Estimated by a model fitted to DFT

We ran surrogate HSE06 on Sb(Ge)–Na(Ge) in alpha-quartz germanium dioxide (remark: shallow levels aren't counted) and found that its trap level Et − Ev (0/-1) is 2.46 eV.
When Zr(Mo)–Cu(Mo) in molybdenite (molybdenum disulfide) in No. 194 is calculated with ML-estimated HSE06, the association energy (energy released on pairing) for (Cu(Mo)–Zr(Mo))^{-2} formed from Cu(Mo)^{0} + Zr(Mo)^{-2} is 0.41 eV.
We ran ML-estimated HSE06 on Be(i)–Na(Ga) in β-gallium oxide in No. 12 and found that its association energy (energy released on pairing) for EF = Ev + Eg/2 is 2.35 eV.
When Cu(i)–P(O) in monoclinic hafnium oxide is calculated with ML-estimated HSE06 (remark: shallow levels aren't counted), the trap level Et − Ev (0/-2) is 5.07 eV.
When I migration by the interstitial mechanism in SnO in P4/nmm (tetragonal, charge +1) is calculated with ML-estimated HSE06, the migration barrier is 0.72 eV.
We ran estimated HSE06 on Li(i)–Re(Si) in quartz (silica) in No. 154 (remark: shallow levels aren't counted) and found that its trap level Et − Ev (+2/+1) is 3.03 eV.
We ran surrogate HSE06 on diffusion of the Mn(Zr)-V(Zr) complex in monoclinic zirconia (q=-1) and found that its migration barrier is 2.9 eV.
We ran estimated HSE06 on Li(In)–Hf(In) in bixbyite indium oxide and found that its association energy (energy released on pairing) for neutral defects is 2.27 eV.
We ran ML-r2SCAN on Pd migration by the interstitial mechanism in GaP in F-43m (zinc-blende, charge +2) and found that its migration barrier is 0.85 eV.
We ran estimated HSE06 on Se on C's site next to interstitial vanadium (V, which isn't a vacancy) in C in Fd-3m and found that its association energy (energy released on pairing) for neutral defects is 2.66 eV.
We ran ML-predicted HSE06 on Mn on Hf's site next to Ta on Hf's site in HfZrO4 in Pc (an ordered alloy) (remark: shallow levels aren't counted) and found that its trap level Et − Ev (+2/+1) is 0.88 eV.
When N(i)–Nb(Sc) in cubic scandium oxide in No. 206 is calculated with ML-estimated HSE06 (remark: shallow levels aren't counted), the trap level Et − Ev (-2/-3) is 5.03 eV.
When Nb on La's site next to Ni on La's site in hexagonal La2O3 in P-3m1 is calculated with ML-estimated HSE06 (remark: shallow levels aren't counted), the trap level Et − Ev (-4/-5) is 5.26 eV.
When Si(i)–F(i) in silicon-I is calculated with estimated HSE06 (remark: shallow levels aren't counted), the trap level Et − Ev (+1/-1) is 0.96 eV.
When diffusion of the S(F)-V(F) complex in orthorhombic yttrium fluoride (q=+2) is calculated with surrogate r2SCAN, the migration barrier is 1.27 eV.
When Ga on Ge's site next to Sb on Ge's site in diamond-cubic Ge in Fd-3m is calculated with surrogate HSE06, the association energy (energy released on pairing) for (Ga(Ge)–Sb(Ge))^{0} formed from Ga(Ge)^{-1} + Sb(Ge)^{+1} is 0.44 eV.